According to ML-r²SCAN, the orthorhombic ZrO<sub>2</sub>(001) surface (Pnma) has an ionization potential (IP) of 7.53 eV.

According to ML-r²SCAN, the rhombohedral RuKO<sub>2</sub>(11-20) surface (R3m) has an ionization potential (IP) of 2.28 eV.